Note: every value here is a machine-learned estimate of the named method's result; none was calculated or measured. Some random noise has been added.

Checked the ML-predicted r2SCAN interfacial segregation energy for Ge substituting for Si at the boundary between Si(110) and a film of HfGe2 (C49) (remark: an idealized interface) and got about 0.0 eV.
For one vanadium atom in an interstitial position next to the S_i defect in Ge (Fd-3m) (remark: all defects neutral), the defect-pair binding energy at the ML-predicted HSE06 level of theory is about 1.3 eV.
We report the ML-predicted r2SCAN relaxed separation work (lower of the values for leaving the impurity on the film or on the substrate) for Os(0001) on MoN(10-10) (δ-MoN structure) with O at 0.85 monolayer coverage trapped beneath the film (remark: not checked against measurements) as 1.2 J/m².
For the best-site segregation energy of interstitial B at the interface of Rh2Ge on Si(001) (remark: an idealized interface), ML-predicted r2SCAN yields -3.7 eV.
ML-predicted r2SCAN predicts the segregation energy (minimum dopant energy over interface sites minus its energy within the semiconductor) for an interface between amorphous Ga0.7La0.3O1.5 and Si(001) containing a single Ga atom replacing Si (remark: an idealized interface; a learned potential made the glass) to be 0.1 eV.
In ML-predicted r2SCAN, the dopant segregation energy associated with Te at a site normally held by Ge located at the Ge(110)/CaGe (CrB type) boundary (remark: an idealized interface) is -1.69 eV.
For the binding energy of substitutional Pt on the Ge site as a nearest neighbour of substitutional Sb on the Si site in SiGe (remark: all defects neutral), ML-predicted HSE06 yields about 0.94 eV.
Checked the ML-predicted HSE06 binding energy (drop in energy from two distant neutral defects to one neutral pair) for a pair of adjacent defects in zinc-blende ZnTe comprising Se occupying one Te site and interstitial B and got 1.1 eV.
In ML-predicted r2SCAN, the work of separation after relaxation associated with Bi(0001) bonded to Ti-ended TiB2(0001) (aluminium diboride structure) with an amount of Si equivalent to 2.43 ML in between (remark: not checked against measurements) is 0.0 J/m².
Estimated segregation energy (best interface site versus semiconductor bulk, negative values favour pile-up) for an interface between Ni3Ge and Si(111) containing the Pt interstitial (remark: an idealized interface) (ML-predicted r2SCAN): -1.5 eV.
Density functional theory with ML-predicted HSE06 puts the binding energy (neutral pair relative to its separate neutral parts, positive if bound) for the Bi-on-Si substitution and Sn on the Si sublattice in adjacent positions in the SiGe (F-43m) lattice at 0.4 eV.
Density functional theory with ML-predicted r2SCAN puts the interfacial segregation energy (energy at the preferred interface site, taking the semiconductor interior as zero) for an interstitial Mn atom at an interface site in the V2H/Si(001) stack (remark: an idealized interface) at about -3.16 eV.
Result for an extra Cu atom between lattice sites next to an extra Hf atom between lattice sites in rock-salt MgO, ML-predicted HSE06 level, binding energy (drop in energy from two distant neutral defects to one neutral pair): 2.8 eV.
The pair binding energy obtained with ML-predicted HSE06 for a single H interstitial as a nearest neighbour of a single Ni atom replacing Al in rhombohedral LaAlO3 (remark: all defects neutral) is 1.08 eV.
The ML-predicted r2SCAN prediction for the segregation energy per dopant atom of an interface between Sn (white tin) and Ge(111) containing the Fe_i defect (remark: an idealized interface) is about -3.12 eV.
Checked the ML-predicted r2SCAN dopant segregation energy for an interstitial C atom at the interface of Si(110) with an overlayer of Sr (remark: an idealized interface) and got -2.85 eV.
In the case of a single W interstitial placed at the Pd-on-Si(001) interface (remark: an idealized interface), the bulk-to-interface transfer energy (dopant energy at the best interface site minus that in the semiconductor) from ML-predicted r2SCAN is -1.79 eV.
